ML-r2SCAN predicts that TaGa₆Ru₅ (P4mm, #99) has an imaginary part of the interband dielectric function at 0.75 eV of 20.8.
ML-r2SCAN predicts that Ta₅Pt₇ (P3̄m1, #164) has an imaginary part of the interband dielectric function at 0.75 eV of 57.
ML-r2SCAN gives Y₄V₂O (I4/mmm, #139) an imaginary part of the interband dielectric function at 0.75 eV of 25.5.
ML-r2SCAN gives NbMg₂Pd₉ (P4/mmm, #123) an imaginary part of the interband dielectric function at 0.75 eV of 36.5.
ML-r²SCAN+rVV10 predicts that Ca₄Pd₂Bi₅ (P2/m, #10) has an imaginary part of the interband dielectric function at 0.75 eV of 42.6.
ML-r2SCAN gives Hf₃Mn₂Ni (P4/mmm, #123) an imaginary part of the interband dielectric function at 0.75 eV of 41.7.
ML-r2SCAN predicts that Sc₂Pd₉Pt (P4/mmm, #123) has an imaginary part of the interband dielectric function at 0.75 eV of 58.
ML-r2SCAN predicts that La₅AuGe₄ (P4/mmm, #123) has an imaginary part of the interband dielectric function at 0.75 eV of 39.7.
ML-r2SCAN predicts that Sr₂PdCr₃Sn₄ (P6₃/mcm, #193) has an imaginary part of the interband dielectric function at 0.75 eV of 24.3.
ML-r2SCAN predicts that Y₂NiC₄ (Ibam, #72) has an imaginary part of the interband dielectric function at 0.75 eV of 20.0.
ML-r2SCAN predicts that Nb₅Ga₂Fe₇Ni₁₂ (C2/m, #12) has an imaginary part of the interband dielectric function at 0.75 eV of 62.
ML-r2SCAN predicts that YAuRu₄ (Pmc2₁, #26) has an imaginary part of the interband dielectric function at 0.75 eV of 73.